Calculated results with some random noise added

[approximate HSE06] GaN, interstitial tin (Sn_i) diffusion, q = +2: migration barrier (within the (0 0 1) plane) = 1.54 eV
[approximate r2SCAN] rhombohedral LaAlO3 (R-3c, rhombohedral), interstitial sodium (Na_i) diffusion, q = +1: migration barrier (in all three dimensions) = 1.04 eV
[approximate r2SCAN] rutile TiO2 (P4_2/mnm, tetragonal), interstitial gallium (Ga_i) diffusion, q = +3: migration barrier (along [0 0 1]) = 0.21 eV
[approximate r2SCAN] GaP (F-43m), Ni migration by the interstitial mechanism, zinc-blende, charge 0: migration barrier (in all three dimensions) = 0.17 eV
[approximate r2SCAN] corundum Al2O3 (R-3c, rhombohedral), aluminum-vacancy-assisted migration of aluminum-site zirconium, q = -2: migration barrier (in all three dimensions) = 2.6 eV
[approximate r2SCAN] garnet Y3Al5O12 (Ia-3d, cubic), interstitial bromine (Br_i) diffusion, q = -1 (remark: In r2SCAN a form with the displaced host atom further from the guest, or the host further rearranged, lies up to 0.9 eV below the lowest compact form): migration barrier (in all three dimensions) = 1.49 eV
[approximate HSE06] MgO, interstitial cobalt (Co_i) diffusion, q = 0, unpaired electrons: 1: migration barrier (in all three dimensions) = 0.02 eV
[approximate r2SCAN] ZnTe, interstitial chromium (Cr_i) diffusion, q = 0, unpaired electrons: 4 (remark: The search reached its limit of time before it had tried every likely hop, so a lower path is likelier than usual; In r2SCAN, at the highest saddle, a mostly filled level lies 0.15 eV above the host's conduction edge, so with that method's gap the defect may not hold this charge there; The lowest form's or the saddle's largest moves, in the smaller cell and then in HSE06, add up to over 0.8 Å, so HSE06's value is less sure): migration barrier (in all three dimensions) = 0.74 eV
[approximate r2SCAN] α-quartz GeO2 (P3_121, trigonal), interstitial potassium (K_i) diffusion, q = +1: migration barrier (along [0 0 1]) = 0.05 eV
[approximate r2SCAN] Cu2O (Pn-3m), Li migration by the interstitial mechanism, cuprite, charge +1: migration barrier (in all three dimensions) = 0.15 eV
[approximate r2SCAN] SiO2 (P3221), Pt migration by the interstitial mechanism, α-quartz, charge 0: migration barrier (along [0 0 1]) = 1.18 eV
[approximate r2SCAN] hexagonal La2O3 (P-3m1, trigonal), interstitial arsenic (As_i) diffusion, q = +3 (remark: The lowest form's or the saddle's largest moves, in the smaller cell and then in HSE06, add up to over 0.8 Å, so HSE06's value is less sure): migration barrier (within the (0 0 1) plane) = 2.54 eV
[approximate HSE06] 4H-SiC (P6_3mc, hexagonal), interstitial gold (Au_i) diffusion, q = +1: migration barrier (within the (0 0 1) plane) = 0.34 eV
[approximate r2SCAN] AlAs, interstitial phosphorus (P_i) diffusion, q = +1: migration barrier (in all three dimensions) = 1.17 eV